Estimated by a model fitted to DFT

Crystal, Functional, Remark, Work of separation [J/m²]
scandium diboride (10-11) on top of lithium(110), ML-estimated r2SCAN+rVV10, -, 1.97
TmTl(110) on top of Cu2CdGeTe4(110), ML-estimated r2SCAN+rVV10, this method failed a lab check: work of separation, 1.51